Estimates, from a fitted model

Columns: ML-estimated bulk modulus K [GPa]; ML-estimated Debye θ [K]; ML-estimated elastic modulus [GPa]
RhMoHo = 153, 247, 130
CaFeGe$_{2}$O$_{6}$ = 108, 447, 120
CuP15 = 30.0, 364, 57
SnTi$_{6}$O$_{8}$ = 168, 547, 200
Ni$_{2}$AlB = 195, 503, 220
PrB$_{2}$Pd$_{2}$C (I4/mmm) = 173, 374, 180
YF$_{13}$ = 9.8, 193, 15
Mn$_{1.9}$Fe$_{0.1}$SiO$_{4}$ = 131, 526, 130
PtIr$_{2}$Mn$_{2}$ = 221, 336, 300
MnSi$_{4}$ = 142, 734, 280
Pt$_{3}$N = 240, 240, 180
GaH$_{3}$ = 8.8, 257, 19
Ir$_{12}$Co$_{3}$Rb$_{2}$S$_{18}$ = 94, 242, 100
Ce0.02La0.98Fe4Sb12 = 91, 311, 140
K2Fe3O8 = 59, 351, 66
La$_{0.3}$Sb$_{1.7}$Se$_{3}$ = 39.0, 194, 46
Ag$_{3}$ErS$_{3}$ (R-3) = 62, 196, 53
Si$_{7}$O$_{4}$ = 66, 534, 110
Bi$_{2}$Tb (Cmcm) = 58, 158, 64
CdGa$_{2}$Cl$_{8}$ = 12.5, 158, 16
NdCO₃F = 105, 427, 110
KRu$_{4}$Bi$_{12}$ = 63, 149, 63
Ga3AlO = 74, 312, 100
Sm0.92Lu0.08FeO2.982 = 181, 478, 210
Ti$_{0.86}$Al$_{0.097}$Ga$_{0.003}$V$_{0.04}$ (P6$_{3}$/mmc) = 106, 414, 130
VLaSbO$_{6}$ = 129, 417, 140
NdCd₃As₃ = 56, 229, 74
ScI$_{3}$ = 13.9, 134, 24
Cu$_{2}$Pt = 188, 317, 170
Yb$_{2}$InLa$_{2}$ = 32.5, 156, 46
InLa = 48.7, 184, 56
As$_{2}$Te$_{2}$Se = 42.2, 198, 54